Machine-learning estimates, not calculations

crystal & method & remark & work of separation W$_{sep}$ [J/m²] \\
\hline
trigonal Ni$_{2}$In$_{3}$ (0001)/rhombohedral SbI$_{3}$ (0001) interface & ML-r²SCAN+rVV10 & this method failed a lab check: work of separation & 0.44 \\
Fm-3m ErAs(100) on Cmcm VB(111) & ML-r²SCAN+rVV10 & - & 2.31 \\
bcc V (111)/L12 VIr$_{3}$ (100) interface & ML-r²SCAN+rVV10 & - & 5.75 \\
α-Ti$_{3}$AlC$_{2}$ (0001)/cubic TaIr$_{3}$ (111) interface & ML-r²SCAN+rVV10 & - & 5.27 \\
cubic CoSi$_{2}$ (111)/bcc Nb (100) interface & ML-r²SCAN+rVV10 & - & 4.39 \\
tetragonal MgF$_{2}$ (101)/α-Mg$_{3}$Sb$_{2}$ (01$\bar{1}$1) interface & ML-r²SCAN+rVV10 & - & 0.22 \\
I4/mcm Co2B(101) on P6222 NbGe2(10-10) & ML-r²SCAN+rVV10 & - & 3.85 \\
Pa-3 PdSb2(110) on R-3m Y2C(0001) & ML-r²SCAN+rVV10 & - & 2.62 \\